Q: What does ML-r2SCAN+rVV10 give for orthorhombic Pa₄SnSb₂Te (Pmmn)?
A: The volume-specific absorption cross-section σ_abs/V of a small sphere in H₂O (700–1350 nm) is 6.27 μm²/μm³.

Task: estimate the ML-r²SCAN result for orthorhombic BaEuGe₂ (Pmc2₁).
Answer: volume-specific absorption cross-section σ_abs/V of a small sphere in H₂O (700–1350 nm) 4.86 μm²/μm³

Task: estimate the ML-r²SCAN result for La5AgSi4 (P4/mmm).
Answer: volume-specific absorption cross-section σ_abs/V of a small sphere in H₂O (700–1350 nm) 5.06 μm²/μm³

Task: estimate the ML-r²SCAN result for tetragonal Y₃HfPd₁₂ (P4/mmm).
Answer: volume-specific absorption cross-section σ_abs/V of a small sphere in H₂O (700–1350 nm) 4.07 μm²/μm³

Task: estimate the ML-r²SCAN result for orthorhombic CaMnMg (Pnma).
Answer: volume-specific absorption cross-section σ_abs/V of a small sphere in H₂O (700–1350 nm) 5.21 μm²/μm³

Task: estimate the ML-r²SCAN result for monoclinic Ga₃₅Co₂₈Os₃RuAu₇ (C2/m).
Answer: volume-specific absorption cross-section σ_abs/V of a small sphere in H₂O (700–1350 nm) 4.86 μm²/μm³

Q: What does ML-r²SCAN give for ThGe2 (Cmcm)?
A: The volume-specific absorption cross-section σ_abs/V of a small sphere in H₂O (700–1350 nm) is 4.93 μm²/μm³.

Task: estimate the ML-r²SCAN result for Pd3PtP2 (Cmc21).
Answer: volume-specific absorption cross-section σ_abs/V of a small sphere in H₂O (700–1350 nm) 4.86 μm²/μm³

Task: estimate the ML-r²SCAN result for orthorhombic HfAu₂Zn₂ (Fddd).
Answer: volume-specific absorption cross-section σ_abs/V of a small sphere in H₂O (700–1350 nm) 4.16 μm²/μm³

Q: What does ML-r2SCAN+rVV10 give for orthorhombic Ge₆Bi₁₅AsSe (Amm2)?
A: The volume-specific absorption cross-section σ_abs/V of a small sphere in H₂O (700–1350 nm) is 2.32 μm²/μm³.

Q: What does ML-r²SCAN give for monoclinic Sc₃Zn₇Si₄ (C2/m)?
A: The volume-specific absorption cross-section σ_abs/V of a small sphere in H₂O (700–1350 nm) is 4.03 μm²/μm³.

Q: What does ML-r²SCAN give for hexagonal LaTi₂Zn₄Ag₄P₂ (P6̄2m)?
A: The volume-specific absorption cross-section σ_abs/V of a small sphere in H₂O (700–1350 nm) is 5.01 μm²/μm³.

Task: estimate the ML-r²SCAN result for triclinic CaSnAl₂ (P1̄).
Answer: volume-specific absorption cross-section σ_abs/V of a small sphere in H₂O (700–1350 nm) 3.86 μm²/μm³

Task: estimate the ML-r2SCAN+rVV10 result for AlAsTe4 (C2/m).
Answer: volume-specific absorption cross-section σ_abs/V of a small sphere in H₂O (700–1350 nm) 6.04 μm²/μm³

Q: What does ML-r²SCAN give for orthorhombic Sr₆Ir₅Cu (Cmmm)?
A: The volume-specific absorption cross-section σ_abs/V of a small sphere in H₂O (700–1350 nm) is 5.54 μm²/μm³.

Task: estimate the ML-r²SCAN result for cubic CrMn₂Ag₄ (Fd3̄m).
Answer: volume-specific absorption cross-section σ_abs/V of a small sphere in H₂O (700–1350 nm) 5.09 μm²/μm³

Task: estimate the ML-r²SCAN result for HfTi3Ru4 (Im-3m).
Answer: volume-specific absorption cross-section σ_abs/V of a small sphere in H₂O (700–1350 nm) 2.92 μm²/μm³

Task: estimate the ML-r²SCAN result for hexagonal dihafnium silicide (P6̄2m).
Answer: volume-specific absorption cross-section σ_abs/V of a small sphere in H₂O (700–1350 nm) 3.51 μm²/μm³

Task: estimate the ML-r²SCAN result for tetragonal TaPd₁₂Sn₃ (P4/mmm).
Answer: volume-specific absorption cross-section σ_abs/V of a small sphere in H₂O (700–1350 nm) 2.69 μm²/μm³

Q: What does ML-r²SCAN give for rhombohedral MgScNi₃Ru₃ (R3̄m)?
A: The volume-specific absorption cross-section σ_abs/V of a small sphere in H₂O (700–1350 nm) is 3.06 μm²/μm³.

Task: estimate the ML-r²SCAN result for trigonal ordered CsHf₀.₅Ti₀.₅CuHg₂ (P3̄).
Answer: volume-specific absorption cross-section σ_abs/V of a small sphere in H₂O (700–1350 nm) 6.53 μm²/μm³

Task: estimate the ML-r²SCAN result for tetragonal La₂PdIn₈ (P4/mmm).
Answer: volume-specific absorption cross-section σ_abs/V of a small sphere in H₂O (700–1350 nm) 3.74 μm²/μm³

Task: estimate the ML-r²SCAN result for CaTa3In9Sn5Au3 (P-62m).
Answer: volume-specific absorption cross-section σ_abs/V of a small sphere in H₂O (700–1350 nm) 3.30 μm²/μm³

Task: estimate the ML-r²SCAN result for orthorhombic BeTe₁₂Pd₆Ru₂ (Pmmm).
Answer: volume-specific absorption cross-section σ_abs/V of a small sphere in H₂O (700–1350 nm) 5.00 μm²/μm³